Surrogate-model predictions

Crystal; Symmetry; Case; Functional; Result
monoclinic HfO2; P21/c, no. 14; Mo_Hf–S_O complex; ML-HSE06; binding energy (positive if they attract) (Mo_Hf(-3) + S_O(0) → Mo_Hf–S_O(-3)) 1.28 eV
monoclinic ZrO2; P21/c; Mo on Zr's site next to Na on Zr's site; estimated HSE06; binding energy (positive if they attract) (Fermi level at mid-gap) 1.57 eV
β-Ga2O3; -; Co_i–Cu_i complex; ML-HSE06; binding energy (positive if they attract) (Co_i(+1) + Cu_i(-1) → Co_i–Cu_i(0)) 0.86 eV
Si-I; -; Sb_Si–Cr_i complex; ML-estimated HSE06; binding energy (positive if they attract) (between neutral defects) 0.08 eV
4H-SiC; -; Nb_Si–Ti_Si complex; estimated HSE06; binding energy (positive if they attract) (Nb_Si(+1) + Ti_Si(0) → Nb_Si–Ti_Si(+1)) 0.22 eV
tetragonal HfSiO4; I41/amd, no. 141; Mg_Si–Ni_i complex; ML-HSE06; binding energy (positive if they attract) (Mg_Si(-1) + Ni_i(+2) → Mg_Si–Ni_i(+1)) 2.73 eV
alpha-GaN; -; Ca_Ga–P_Ga complex; ML-HSE06; binding energy (positive if they attract) (Ca_Ga(-1) + P_Ga(+2) → Ca_Ga–P_Ga(+1)) 1.31 eV
α-Al2O3; R-3c; C on O's site next to interstitial O; ML-HSE06; binding energy (positive if they attract) (C_O(-1) + O_i(-1) → C_O–O_i(-2)) 1.51 eV
2H-WSe2; P63/mmc, no. 194; N_Se–Zn_W complex; estimated HSE06; binding energy (positive if they attract) (N_Se(-1) + Zn_W(-2) → N_Se–Zn_W(-3)) -0.74 eV
zincblende GaAs; -; Ba_Ga–Ga_As complex; ML-estimated HSE06; binding energy (positive if they attract) (Ba_Ga(+1) + Ga_As(0) → Ba_Ga–Ga_As(+1)) 1.18 eV
HfZrO4; Pc; Al on Hf's site next to Sr on Hf's site, an ordered alloy; ML-predicted HSE06; binding energy (positive if they attract) (Al_Hf(-1) + Sr_Hf(-2) → Al_Hf–Sr_Hf(-3)) 0.09 eV
cubic diamond (C); -; B_C–Cu_i complex; ML-estimated HSE06; binding energy (positive if they attract) (B_C(-1) + Cu_i(+1) → B_C–Cu_i(0)) 1.64 eV
α-quartz GeO2; P3121; In on Ge's site next to Mo on Ge's site; ML-predicted HSE06; binding energy (positive if they attract) (Fermi level at mid-gap) 1.56 eV
zinc-blende InP; F-43m; Ti on In's site next to interstitial Ni; estimated HSE06; binding energy (positive if they attract) (Fermi level at mid-gap) 0.16 eV
hexagonal La2O3; -; Zr_La–Cr_i complex; ML-estimated HSE06; binding energy (positive if they attract) (between neutral defects) 0.85 eV
rutile SnO2; -; Cu_Sn–Sr_Sn complex; surrogate HSE06; binding energy (positive if they attract) (Cu_Sn(0) + Sr_Sn(-1) → Cu_Sn–Sr_Sn(-1)) 1.56 eV